Estimates, from a fitted model

# ML-estimated Debye temperature [kelvin]
Sc₅In₄Ni₂ 305
KAu4In5.82Sn0.18 170
LaCo₃N₂ 389
YMgPd₂ 230
LaBaAsO₀.₉₈F₀.₀₂ 242
SrRh₄As₁₂ 332
NdCu₁.₀₆As₁.₉Sb₀.₁ 267
I₁₇O₁₅ 144
LiH₃BrN 292
DyGaSbAs 249
YPtPb3 (space group I4mm) 153
Ba₃ErSi₁₀Ag₃Rh 332
CsCu₂BiS₃ 195
NbP₀.₉₄As₀.₀₆ 554
ZnRh₂ 353
DyRu2Tl10 134